Surrogate-model predictions

1. sapphire (aluminium oxide), S–Ca complex (S_O–Ca_Al): ML-estimated HSE06 (remark: shallow levels aren't counted) transition level (+4/+3) above E_v 0.47 eV
2. m-hafnium dioxide, Cu–W complex (Cu_i–W_Hf): estimated HSE06 (remark: shallow levels aren't counted) transition level (+4/+3) above E_v 1.73 eV
3. 4H-carborundum (P6_3mc, hexagonal), Ti–Ge complex (Ti_C–Ge_C): ML-estimated HSE06 (remark: shallow levels aren't counted) double donor level (+2/+1) above E_v 0.64 eV